Properties predicted by machine learning (not simulated directly):

## interface of AlAs1−xPx (x = 0.8125) with AlxGa1−xAs (x = 0.5625), pseudomorphic on GaP(001)
ML-HSE06 + SOC results
remark: this method failed a lab check
electron barrier from the first layer into the second: 0.33 eV